Estimates from a network trained on simulations for possibly hypothetical materials (not calculations)

When K3Nb5O14 (P-1, no. 2) is calculated with ML-HSE06 hybrid DFT, the estimated E_gap is 4.19 eV. We ran ML-HSE06 hybrid DFT on glassy Ge36Si13Te21Se30 (remark: a learned potential made the glass) and found that its estimated band gap excluding tail states is 1.67 eV. When the Tc impurity in Cu at T = 550 K is calculated with ML-r2SCAN meta-GGA, the Gibbs energy of GB segregation is -0.30 eV. We ran ML-r²SCAN with HSE06 band edges on a native Pb interstitial in PbSc2S4 (Cmcm, no. 63) (growth conditions most conducive to defect formation) (remark: further charges may be stable) and found that its defect formation enthalpy with the Fermi energy at midgap is 1.66 eV. When Rb vacancy in Rb2CrPu3O12 (C2/m) (in the growth that favours it most) is calculated with ML-r²SCAN with HSE06 band edges (remark: further charges may be stable), the defect formation enthalpy with the Fermi energy at midgap is 1.40 eV. When a (0001) slab of ZrAgAl (P-6m2, no. 187) is calculated with ML-r2SCAN meta-GGA, the electron work function is 3.01 eV. We ran ML-r²SCAN+rVV10 on 1L-GeS on an Ag(100) electrode and found that its work of adhesion W_adh for rigid separation is 0.82 J m-2. We ran ML-r²SCAN with HSE06 band edges on Li on Sr's site in Sr2TaN3 (C2/m) (in the growth that favours it most) (remark: further charges may be stable) and found that its defect formation enthalpy with the Fermi energy at midgap is 1.14 eV. When a neutral Ge vacancy defect in ScCo6Ge6 (P6/mmm, no. 191) (Ge-rich chemical potentials) is calculated with ML-r2SCAN meta-GGA, the energy of formation is 1.43 eV. We ran ML-r2SCAN meta-GGA on a (010) slab of Ag2SiS3 (Cmc2_1, no. 36) (from the bulk band edges) and found that its ionisation energy is 5.87 eV. We ran ML-r2SCAN meta-GGA on Zr3Pb2PTe (P2_1/m, no. 11) and found that its formation enthalpy is -0.82 eV per atom. When HfSn2Se4 (R-3m, no. 166) is calculated with ML-r²SCAN+rVV10, the estimated E_gap is 0.35 eV. We ran ML-r²SCAN with HSE06 band edges on N substituting for O in Zn2GeO4 (I-42d, no. 122) (remark: further charges may be stable) and found that its ε(0/−) − Ev is 2.88 eV. We ran ML-r²SCAN+rVV10 on CuBrF5 (P-1) and found that its CBM effective mass is 4.0 m_e. We ran ML-r2SCAN meta-GGA on RhSi on BAs(001) and found that its γ_int is 1.19 J m-2. We ran an ML model of a learned potential on amorphous Ti57Si43 oxide and found that its mass density is 3.12 g/cm3.